{"formula": "(Zr,Mo)Ox-inserted amorphous SiO2/HfO2 (inserted cations: 75% Zr, 25% Mo)", "xc": "ML-DFT (r2SCAN)", "remark": "a learned potential made the glass; this method failed a lab check; the HfO2 is largely crystalline", "threshold shift [V]": -0.14}
{"formula": "(Dy,Ti)Ox-inserted amorphous SiO2/HfO2 (inserted cations: 75% Dy, 25% Ti)", "xc": "ML-DFT (r2SCAN)", "remark": "a learned potential made the glass; this method failed a lab check; the HfO2 is largely crystalline", "threshold shift [V]": -0.28}